Crystal	Space group	System	Functional	Remark	Result
GaNdSrGeO6	No. 4	C incorporated on the O sublattice	ML-r2SCAN with HSE06 band edges	further charges may be stable; 4f levels left out	(+1/0) CTL above the VBM 2.81 eV
a-(ZrO2)0.87(Sc2O3)0.13	-	-	ML-r2SCAN+rVV10	a learned potential made the glass	volumetric mass density 5.19 g/cm^3
Mg5(OH)S4Cl	P21/m	-	ML-HSE06+D3	-	estimated band gap 4.24 eV
PbSnO3/SrZrxHf1−xO3 (x = 0.75) heterostructure on a (001) LaScO3 substrate	-	-	an ML model of a dielectric-dependent hybrid + spin-orbit coupling	this method failed a lab check	E_v(PbSnO3) - E_v(SrZr0.75Hf0.25O3) 1.01 eV